# Values estimated by a neural network for materials that may not exist

orthorhombic CsAc2CuTeS3 in Cmcm, neutral vacant tellurium site, Te-rich / ML-r2SCAN+rVV10 / formation energy 4.3 eV
bilayer PdS2 / ML-r2SCAN+rVV10 (remark: this method failed a lab check) / work of separation 0.40 J/m²